Estimates, from a fitted model

Each compound, then its ML-estimated formation enthalpy [eV/atom]
Cu2SnTi -0.24
ErSi2 (erbium disilicide) -0.56
Nb2O13Os4 -1.66
Cl2H8Mg3O11V2 -1.86
TiSiO4 (titanium orthosilicate) -3.20
Ba3Ru 0.03
Nd3S6Y -2.37
Al0.18Ga0.82AsO4 -1.89
Cr7S10 -0.91
OSb2Te2 -0.49
CaLiSb -1.03
SBr6 -0.09
Ag9S5Tl -0.14
O8W3Zn2 -1.95
KN2Sb 0.01
CaP -1.23